BaWO4(001)–Zr(0001) interface by ML-r2SCAN+rVV10 with HSE06 band edges → Φ_Bn 1.33 eV
Pt(001) on InTaO4(010) (wolframite structure) by ML-r2SCAN+rVV10 with HSE06 band edges → Φ_Bn 2.30 eV
YAlO3(100)–Zr(0001) interface by ML-r2SCAN+rVV10 with HSE06 band edges → Φ_Bn 2.47 eV
SrHfO3(001)–Hf(0001) interface by ML-r2SCAN+rVV10 with HSE06 band edges → Φ_Bn 1.05 eV
corundum-type Ga2O3(01−12)–Cu(111) interface by ML-r2SCAN+rVV10 with HSE06 band edges → Φ_Bn 1.43 eV
BaSO4(001)–Cu3Au(111) interface by ML-r2SCAN+rVV10 with HSE06 band edges → Φ_Bn 4.31 eV
Tl(0001) on GaN(11−20) (wurtzite structure) by ML-r2SCAN+rVV10 with HSE06 band edges → Φ_Bn 1.12 eV
LiYF4(101)–Cu(001) interface by ML-r2SCAN+rVV10 with HSE06 band edges → Φ_Bn 4.00 eV
CaO(110)–Pt(111) interface by ML-r2SCAN+rVV10 with HSE06 band edges → Φ_Bn 2.77 eV
Ir(001) on YF3(111) (β-YF3 structure) by ML-r2SCAN+rVV10 with HSE06 band edges → Φ_Bn 4.84 eV
Pd(001) on PbO(001) (litharge structure) by ML-r2SCAN+rVV10 with HSE06 band edges → Φ_Bn 0.94 eV
V(110) on SrMoO4(112) (scheelite structure) by ML-r2SCAN+rVV10 with HSE06 band edges → Φ_Bn 0.73 eV